Machine-learning estimates for real and hypothetical materials:

Within ML-r2SCAN+rVV10 with HSE06 band edges, Pd (110) on CaCl2 (010) (remark: this method failed a lab check) is found to have an n-type barrier height of 3.57 eV. Co2MnGe (110) on cubic ZrO2 (111) was studied in ML-r2SCAN+rVV10 with HSE06 band edges (remark: this method failed a lab check), where its n-type barrier height equals 1.47 eV. Ir (100) on TmN (100) was studied in ML-r2SCAN+rVV10 with HSE06 band edges (remark: this method failed a lab check; 4f levels left out), where its n-type barrier height equals 0.24 eV. Within ML-r2SCAN+rVV10 with HSE06 band edges, HfN (100) on RuIn3 (101) (remark: this method failed a lab check) is found to have an n-type barrier height of 0.30 eV. Within ML-r2SCAN+rVV10 with HSE06 band edges, ZrRh3 (110) on cubic GeTe (100) (remark: this method failed a lab check) is found to have an n-type barrier height of 0.43 eV. HfC (100) on ErAlN2 (100) [Pmc2_1] [wurtzite (11-20)] was studied in ML-r2SCAN+rVV10 with HSE06 band edges (remark: this method failed a lab check; 4f levels left out), where its n-type barrier height equals 1.94 eV. Within ML-r2SCAN+rVV10 with HSE06 band edges, Pm-3m MgPd(100) on Fm-3m SrS(100) (remark: this method failed a lab check) is found to have an n-type barrier height of 0.95 eV. Within ML-r2SCAN+rVV10 with HSE06 band edges, I4/mcm W5Si3(110) on P42/nmc ZrO2(101) (remark: this method failed a lab check) is found to have an n-type barrier height of 1.75 eV. Mo2N (001) on Sr3SiO (010) was studied in ML-r2SCAN+rVV10 with HSE06 band edges (remark: this method failed a lab check), where its n-type barrier height equals 0.80 eV. NbAu2 (11-20) on NaCl (100) was studied in ML-r2SCAN+rVV10 with HSE06 band edges (remark: this method failed a lab check), where its n-type barrier height equals 2.35 eV. Within ML-r2SCAN+rVV10 with HSE06 band edges, TiN (100) on LaCuO2 (01-12) (remark: this method failed a lab check) is found to have an n-type barrier height of 0.83 eV. Within ML-r2SCAN+rVV10 with HSE06 band edges, Ru (10-10) on Mg2Ge (111) (remark: this method failed a lab check) is found to have an n-type barrier height of -0.02 eV. ZrSi2 (021) on CdZnTe2 (100) [zincblende (110)] was studied in ML-r2SCAN+rVV10 with HSE06 band edges (remark: this method failed a lab check), where its n-type barrier height equals 0.52 eV. Within ML-r2SCAN+rVV10 with HSE06 band edges, Nb (110) on YInO3 (11-20) (remark: this method failed a lab check) is found to have an n-type barrier height of 0.07 eV. Im-3m K(110) on I-42d MgSiAs2(001) was studied in ML-r2SCAN+rVV10 with HSE06 band edges (remark: this method failed a lab check), where its n-type barrier height equals 0.76 eV. TiSb2 (110) on CsAu (110) was studied in ML-r2SCAN+rVV10 with HSE06 band edges (remark: this method failed a lab check), where its n-type barrier height equals 0.05 eV.